Within ML-r²SCAN, NaZr3O2C2 (P63/mmc) is found to have a Young modulus of 231 GPa.
Within ML-HSEsol, BaPbZr2O6 (I4mm) is found to have an estimated smallest direct gap of 4.37 eV.
MnNi4In2Ge (P4/mmm) was studied in ML-r²SCAN, where its root-mean-square Fermi velocity equals 5.41 ×10⁵ m/s.
RbNa2YSi6O15 (Imma) (at 300 K) was studied in ML-r²SCAN, where its phononic thermal diffusivity equals 0.93 mm²/s.
Within ML-r2SCAN + SOC, CaZnPF (P4/nmm) is found to have a bandgap (r2SCAN, SOC included) of 1.51 eV.
Lu4Ti3MoN8 (R-3m) was studied in ML-r²SCAN, where its V/N equals 11.3 Å^3/atom.
Within ML-r2SCAN+rVV10, Ba4TlIn2AsSe10 (R-3) is found to have a hole effective mass along c of 1.25 mₑ.
K2WBr2Cl4 (I4/mmm) was studied in ML-r2SCAN+U+rVV10 shifted to the HSE06 gap, where its ordinary refractive index at 589 nm equals 2.00.
Bi2Ge2Se5 (P-3m1) was studied in ML-r2SCAN+rVV10 and r2SCAN, where its polaron mass for electrons equals 0.214 mₑ.
the Sr-Ni-Sn compound Sr5Ni2Sn (I4/mcm) was studied in ML-r²SCAN, where its crystal binding energy relative to isolated atoms equals 2.91 eV/atom.
the β-YF3-type YF3(001)/AgMg(110) interface was studied in ML-r2SCAN+rVV10 (remark: this method failed a lab check), where its equilibrium wetting angle θ_eq equals 102 °.
the tin manganese phosphide Sn2MnP (C2/m) was studied in ML-r²SCAN, where its width of the hyperbolic frequency range equals 0.000 eV.